These calculated values have been blurred a little, so none is exact

{"formula": "AlN", "case": "Li(Al)-Zn(Al)", "xc": "approximate DFT-HSE06", "transition level ε(0/-) measured down from the CBM [eV]": 4.93}